Calculated results with some random noise added

{"compound": "Sc2O3", "space_group": "Ia-3", "system": "F(O) diffusing via V(O) carrying total charge +1, bixbyite", "method": "approximate r2SCAN", "remark": "At the highest saddle the closed shell isn't the lowest electronic state", "diffusion barrier (in all three dimensions) [eV]": 1.89}
{"compound": "zinc-blende ZnS", "system": "H in interstitial configuration carrying total charge +1", "method": "approximate r2SCAN", "rate-limiting migration barrier (in all three dimensions) [eV]": 0.75}